tetragonal BaTiO₃ (100) with a PrPt₂ (100) overlayer; ML-r2SCAN+rVV10 with HSE06 band edges (remark: this method failed a lab check; 4f levels left out); electron barrier height 0.1 eV